Predictions of a model fitted to DFT for materials that may not exist (not calculations)

FeBi2SbO7 (P-3), La on O's site, in the growth that favours it most by ML-r2SCAN with HSE06 band edges (remark: further charges may be stable) -> formation energy with Fermi level in mid gap 4.62 eV
NdCuS2 (P2_1/c, no. 14), zirconium substituting for neodymium, under the most favorable growth conditions for the defect by ML-r2SCAN with HSE06 band edges (remark: further charges may be stable) -> formation energy with Fermi level in mid gap 0.89 eV